Crystal; Symmetry; Functional; Result
ScSi; Cmcm; ML-DFT-r2SCAN; α_V/3 at 300 K 9.4 10⁻⁶/K
Al₃SiAgOF₁₂; Cm; ML-r2SCAN, quasi-harmonic to first order; direction-averaged linear expansion coefficient α_L(300 K) computed with the r2SCAN functional 13.8 10⁻⁶/K